These calculated values have been blurred a little, so none is exact.

Q: What is the approximate HSE metastable (4-/3-) CTL below the CBM for the tin-vacancy pair (Sn_{Si}–Va_{Si}) in alpha-quartz silica (remark: Sn_Si–v_Si(-4) may not be converged; Sn_Si–v_Si can rearrange into a lower defect)? A: 2.3 eV.
If you need the metastable (2-/1-) CTL below the CBM for the tin-tin pair (Sn_{Hf}–Sn_{Hf}) in monoclinic hafnium oxide (P2₁/c, #14), approximate HSE gives 1.34 eV.
The short answer is that the approximate HSE metastable (1+/2+) CTL below the CBM for the carbon-titanium pair (C_{Al}–Ti_{Al}) in sapphire (alumina) is 3.73 eV.
When the arsenic-hydrogen pair (As_{Si}–Hᵢ) in zinc blende Si₀.₅Ge₀.₅ (an ordered alloy) (remark: As_Si–H_i can rearrange into a lower defect) is treated with approximate HSE, the metastable (1+/2+) CTL below the CBM is 0.8 eV.
Within the approximate HSE approximation, the metastable (1+/2+) CTL below the CBM for the bismuth-fluorine pair (Bi_{Si}–Fᵢ) in silicon takes the value 0.0 eV.
For the metastable (2-/1-) CTL below the CBM for the vacancy-hydrogen pair (Va_{N}–Hᵢ) in sinoite (disilicon dinitride oxide) (remark: v_N–H_i can rearrange into a lower defect), the approximate HSE value is about 1.9 eV.
For the sulfur-hydrogen pair (S_{N}–Hᵢ) in boron nitride (F4̄3m, #216) (remark: S_N–H_i(+2) is lower with its parts further apart), the metastable (1+/2+) CTL below the CBM at the approximate HSE level of theory is 3.6 eV.
Using approximate HSE, we find that the metastable (0/1+) CTL below the CBM for interstitial Cu in alpha-quartz SiO2 (P3221) is about 1.25 eV.
The metastable (1-/0) CTL below the CBM for the magnesium-magnesium pair (Mg_{Sc}–Mg_{Sc}) in cubic scandium oxide (Ia3̄, #206), according to approximate HSE, is 3.92 eV.
Using approximate HSE, we find that the metastable (3-/2-) CTL below the CBM for the nitrogen-vacancy pair (N_{O}–Va_{O}) in polar orthorhombic hafnium oxide (Pca2₁, #29) (remark: a level of N_O–v_O may be missing) is 0.57 eV.
